Estimates, from a fitted model

# ML-estimated band gap [electronvolts]; ML-estimated formation enthalpy [eV/atom]; ML-estimated highest phonon frequency [cm⁻¹]; ML-estimated high-frequency dielectric constant; ML-estimated atomic volume Ω [Å³ per atom]
LiAl5Se8: 3.34 -1.16 450 5.1 24.0
CdSe₀.₀₉O₀.₉₁: 2.14 -1.30 410 5.6 14.09
CsBiSn2Se6: 1.29 -0.57 240 8.0 31.7
CsCeZnSe3: 2.41 -1.68 240 4.41 31.8
Si₄O₃F₉: 9.56 -3.33 1100 1.74 14.35
zinc dihydride (P4₂/mnm, No. 136): 4.39 0.04 1800 4.16 10.75
Ga(ClO₃)₃: 6.68 -0.38 1100 2.80 14.46
NaFe(WS4)2: 1.42 -0.64 480 7.3 22.3
RbBiSeO: 1.29 -1.12 510 6.3 26.4
Mg₀.₉₂₀₇Pb₀.₀₀₉₃Cu₂.₀₂₂Ga₀.₀₄₈O₃: 1.09 -1.48 600 6.2 9.97
Al₀.₀₅B₀.₉₅P: 2.13 -0.54 810 8.5 12.22
NdNb₀.₈Ta₀.₂O₄: 4.50 -3.44 810 4.57 13.27
V2As2Pb4Se3O19: 3.18 -1.46 950 4.27 14.55
Zn₀.₂₅Mn₀.₇₅O: 3.31 -1.97 450 4.35 11.32
Ga₀.₈Sc₁.₂O₃: 5.38 -3.28 730 3.80 11.45
Gd₄Se₃O₄: 1.81 -3.00 490 7.6 18.76
Na3Zn(BS2)5: 3.13 -0.82 940 4.02 20.6
Ba₃In₂P₄: 1.34 -0.96 310 8.7 29.7
Cs₂HfAg₁.₉₂Cu₀.₀₈Te₄: 1.90 -0.86 210 5.7 35.8
NbO₆PrSr₂ (Fm3̄m, No. 225): 3.82 -3.33 770 4.31 14.76
Cs3LaO3: 3.38 -2.18 440 3.56 26.6
FeBiSe: 0.18 -0.19 250 23.0 21.0
LiGaW1.84Mo0.16O8: 3.75 -2.24 950 4.45 10.92
Ag₂Eu₂S₃Cl₂: 1.87 -1.57 300 6.0 22.4
silver monohydride: 2.02 0.19 1100 7.6 11.25
Cs3InSe3: 2.82 -1.27 210 3.97 40.2
LiGe₅CoO₁₂: 3.64 -1.94 950 3.18 11.70
Cs₂K₁.₈B₁₀Ag₀.₂O₁₇: 4.51 -2.61 1600 2.34 13.38
Ni₄O₃F₉ (C2, No. 5): 1.65 -1.51 800 4.13 10.76
SrGa2SiO6: 5.45 -2.81 1000 3.09 12.04
Ca₃In₂As₄: 0.94 -0.92 250 10.4 25.7
CdWS4: 2.24 -0.54 470 6.3 23.5